Machine-learning estimates, not calculations

* alpha-quartz GeO2 (P3121), Cu at a site normally held by Ge and the Lu_Ge substitutional defect on neighbouring sites: ML-HSE06 (remark: shallow levels aren't counted) transition level above valence band (0/-1) 1.84 eV
* β-Ga2O3, substitutional P on the O sublattice beside F on the O site: ML-estimated HSE06 energy lowering upon pairing, F_O(+1) + P_O(-1) → F_O–P_O(0) 0.72 eV
* wurtzite ZnO (P63mc), interstitial N beside an In atom occupying a Zn site: surrogate HSE06 binding energy of the +1 complex 0.05 eV
* wurtzite GaN, lithium substituting for gallium next to substitutional selenium on the nitrogen sublattice: surrogate HSE06 (remark: shallow levels aren't counted) transition level above valence band (+1/0) 0.49 eV
* zinc-blende AlAs (F-43m), Te on the As sublattice paired with one Re atom in place of a host Al atom at nearest-neighbour distance: surrogate HSE06 (remark: shallow levels aren't counted) location of ε(+2/+1) above the valence band edge 0.46 eV
* wurtzite AlN, complex of substitutional Be on the Al sublattice and P on the Al site: ML-estimated HSE06 charge-conserving binding energy for Be_Al(-1) + P_Al(0) → Be_Al–P_Al(-1) 0.28 eV
* rhombohedral perovskite LaAlO3, Mo_Al-Sr_La pair: ML-predicted HSE06 binding energy associated with Mo_Al(0) + Sr_La(-1) → Mo_Al–Sr_La(-1) 0.1 eV
* bixbyite In2O3, Mo on In's site next to Ti on In's site: ML-estimated HSE06 (remark: shallow levels aren't counted) position of the +3/+2 level above the VBM 2.07 eV
* silicon, Pt at a site normally held by Si next to an extra N atom between lattice sites: ML-predicted HSE06 (remark: shallow levels aren't counted) transition level for +1/0 relative to the VBM 0.34 eV
* WS2 (P63/mmc), Be interstitial [0], bulk 2H: ML-predicted r2SCAN energy barrier for diffusion (excluding formation) 1.08 eV
* β-Si3N4, one O atom in an interstitial position as a nearest neighbour of Ga substituting for N: ML-predicted HSE06 charge-conserving binding energy for Ga_N(+3) + O_i(+1) → Ga_N–O_i(+4) 3.32 eV
* zinc-blende SiGe, C on the Si site paired with Zn at a Si site, an ordered alloy: ML-estimated HSE06 (remark: shallow levels aren't counted) ε(-1/-2) referenced to the valence band edge 0.42 eV
* diamond-cubic Ge, F in place of one Ge atom paired with Sb on the Ge site: estimated HSE06 (remark: shallow levels aren't counted) transition level for +1/0 relative to the VBM 0.28 eV
* monoclinic ZrO2, Ba replacing a Zr atom paired with W on the Zr site: ML-HSE06 binding energy (positive if they attract) (Ba_Zr(0) + W_Zr(+2) → Ba_Zr–W_Zr(+2)) 0.26 eV
* Al2O3, interstitial C, q = 0, corundum: surrogate r2SCAN kinetic barrier to long-range diffusion 2.55 eV
* h-BN, Ga on B's site next to interstitial H: ML-estimated HSE06 neutral binding energy 1.07 eV
* Ru, substitutional Ca on the Ru sublattice diffusing with a Ru vacancy, hcp: ML-predicted r2SCAN energy barrier for diffusion (excluding formation) 2.49 eV
* α-quartz silica (P3_221), Be interstitial neighboring a vanadium interstitial: ML-predicted hybrid DFT (HSE06) binding energy (positive if they attract) (Be_i(0) + vanadium_i(-1) → Be_i–vanadium_i(-1)) 0.93 eV
* HfO2 (Pca21), migration of interstitial sulfur, polar orthorhombic, charge 0: ML-estimated r2SCAN kinetic barrier to long-range diffusion 0.93 eV
* anatase TiO2, first-neighbour pair formed by an interstitial C atom and substitutional Sn on the Ti site: ML-HSE06 association energy for Sn_Ti(0) + C_i(0) → Sn_Ti–C_i(0) 0.15 eV
* 2H-MoS2 (P63/mmc), Sc on Mo's site next to Y on Mo's site: surrogate HSE06 (remark: shallow levels aren't counted) transition level below conduction band (-2/-3) 0.37 eV
* HfZrO4 (Pc), Mg-on-Zr substitution next to a single Li atom replacing Zr, an ordered alloy: surrogate HSE06 (remark: shallow levels aren't counted) thermodynamic -3/-5 level above the valence band 2.21 eV
* 4H-SiC (P63mc), Ge_C-Re_C pair: ML-estimated HSE06 (remark: shallow levels aren't counted) 0/-1 thermodynamic level (from VBM) 3.04 eV
* Si2N2O (Cmc21), Na_i defect immediately neighbouring one Mg atom in place of a host Si atom: ML-estimated HSE06 (remark: shallow levels aren't counted) ε(0/-1) − E_V 1.37 eV
* bulk 2H-WSe2, Ni interstitial in charge state +1: ML-estimated r2SCAN kinetic barrier to long-range diffusion 0.88 eV
* cubic GaP, Cu on Ga's site next to F on P's site: ML-HSE06 (remark: shallow levels aren't counted) transition level above valence band (0/-1) 1.8 eV
* GaAs, Br(As) diffusing via V(As) in charge state -2, zinc-blende: ML-predicted r2SCAN migration enthalpy 2.84 eV
* hexagonal La2O3, Sr on La's site next to interstitial F: ML-estimated HSE06 stabilization energy of the pair in Sr_La(-1) + F_i(-1) → Sr_La–F_i(-2) 0.14 eV
* zinc-blende ZnS (F-43m), C on Zn's site next to interstitial vanadium (V, which isn't a vacancy): surrogate HSE (remark: shallow levels aren't counted) (+2/+1) thermodynamic transition level above the valence band edge 1.13 eV
* ZnSe, interstitially diffusing Br with charge +3, zinc-blende: ML-predicted r2SCAN migration barrier 1.25 eV
* C (Fd-3m), interstitial beryllium diffusion, diamond-cubic, charge +2: estimated r2SCAN migration enthalpy 1.25 eV
* InGaAs2, -1 state of H_i, ordered zinc-blende: ML-predicted HSE06 hopping barrier for long-range diffusion 0.81 eV